Predictions of a model fitted to DFT for real and hypothetical materials (not first-principles results)

PbUV2O9 (P21/c) was studied in ML-DFT-r2SCAN, where its phonon free energy at 200 K equals 51 meV atom⁻¹.

Within ML-DFT-r2SCAN, CdFeO5P (R-3) is found to have a phonon free energy at 200 K of 69 meV atom⁻¹.

Within ML-r2SCAN+rVV10, CrGeNaS3 (P21/m) is found to have a phonon free energy at 200 K of 20 meV atom⁻¹.

Within ML-DFT-r2SCAN, Ru2Si (I4/mmm) is found to have a phonon free energy at 200 K of 28 meV atom⁻¹.

Within ML-DFT-r2SCAN, CdF4Sr (I41/a) is found to have a phonon free energy at 200 K of 19 meV atom⁻¹.

Within ML-DFT-r2SCAN, AgF4Mg (I4/mcm) is found to have a phonon free energy at 200 K of 36 meV atom⁻¹.

Mg3S2Se (P-3m1) was studied in ML-r2SCAN+rVV10, where its phonon free energy at 200 K equals 23 meV atom⁻¹.

O12SeTe2Ti3 (Cmcm) was studied in ML-r2SCAN+U, where its phonon free energy at 200 K equals 59 meV atom⁻¹.

Within ML-DFT-r2SCAN, AsF6Rb (R-3) is found to have a phonon free energy at 200 K of 37 meV atom⁻¹.

AgBSe2 (Pmn21) was studied in ML-r2SCAN+rVV10, where its phonon free energy at 200 K equals 14 meV atom⁻¹.

AgBaS3Sc (P21/m) was studied in ML-DFT-r2SCAN, where its phonon free energy at 200 K equals 6 meV atom⁻¹.

BaIr2O6 (P-31m) was studied in ML-DFT-r2SCAN, where its phonon free energy at 200 K equals 50 meV atom⁻¹.